The following values are all machine-learning estimates of the named functional's results, rather than calculations or measurements. Some random noise has been added.

In the case of As substituting for Si in the interfacial region of PdGa (relaxed from COD 8103055)/Si(110) (remark: an idealized interface), the segregation energy (minimum dopant energy over interface sites minus its energy within the semiconductor) from ML-estimated r2SCAN is -0.9 eV.
What does ML-estimated HSE06 give for the defect binding energy (pair and separate parts all uncharged, positive means bound) of the 1NN complex of the Pt_i defect with a single P atom replacing O in bixbyite Sc2O3? about 4.3 eV.
The entry for Er on Si(001) with Te at a site normally held by Si at the interface (remark: an idealized interface) records the ML-estimated r2SCAN interfacial segregation energy as -3.0 eV.
Turning to N at a site normally held by Ge and one Pd atom in an interstitial position side by side in Ge (Fd-3m), the ML-estimated HSE06 neutral complex binding energy amounts to 1.1 eV.
As for the 1NN complex of a single F interstitial with the As_O substitutional defect in MgO (Fm-3m), the binding energy (energy released when two neutral defects form a neutral pair) with ML-estimated HSE06 comes out at about 0.42 eV.
The segregation energy (dopant energy at the best interface site minus that inside the semiconductor) obtained with ML-estimated r2SCAN for the Sb_Si substitutional defect at the boundary between Si(001) and a film of ScSb (remark: an idealized interface) is -0.8 eV.
In the case of the Nb(110)/La2O3(0001) (A-type sesquioxide structure) stack with O at a dose of 5.3e14 cm^-2 between the layers (remark: this method failed a lab check: a work of adhesion's change between two substrates), the work of separation after relaxation from ML-estimated r2SCAN+rVV10 is 1.6 J/m2.
ML-estimated r2SCAN predicts the work of adhesion (energy per area to part the interface into relaxed surfaces, leaving the impurity where the energy is lower) for the Mo(110)/pseudobrookite-type Ta3N5(110) stack with 7.1e14 N atoms per square centimetre between the layers (remark: not checked against measurements) to be 1.17 J/m2.
For the neutral-interstitial binding energy of a single P3V defect in silicon after capturing Al at an interstitial site, ML-estimated HSE06 yields 5.05 eV.
Checked the ML-estimated r2SCAN solute segregation energy (energy with the dopant at its preferred interface site less that with it in the semiconductor) for a substitutional Ge atom at the plane of contact between Nb (bcc) and Si(110) (remark: an idealized interface) and got about 0.2 eV.
This section concerns the dopant-decorated vacancy Mg2In2V in silicon, whose full dissociation energy (cost of separating the cluster into a vacancy and individual dopants, all neutral) in ML-estimated HSE06 is 6.6 eV.
The ML-estimated HSE06 functional places the binding energy (separated minus paired, all defects neutral) for Si at a site normally held by Se paired with a single O interstitial at nearest-neighbour distance in ZnSe at about 3.11 eV.
This section concerns rutile GeO2 containing Zr at a site normally held by Ge and the Ge vacancy as nearest neighbours, whose pair binding strength (energy by which the neutral pair lies below its separate neutral constituents) in ML-estimated HSE06 is about 0.4 eV.
The short answer is that the ML-estimated HSE06 binding energy (drop in energy from two distant neutral defects to one neutral pair) for SiGe with substitutional C on the Ge site sitting right next to P on the Ge sublattice is 0.54 eV.
For a system consisting of B at an interstitial site adjacent to interstitial Na in germanium, the ML-estimated HSE06 pair stabilization energy (energy saved by combining two neutral defects into a neutral complex) is about 1.6 eV.
